Surrogate-model predictions

1. I4/mcm Cr5B3(101) on I41/amd SrCu2O2(101): ML-predicted r2SCAN+rVV10 (remark: this method failed a lab check: work of separation) work of separation 2.54 J/m²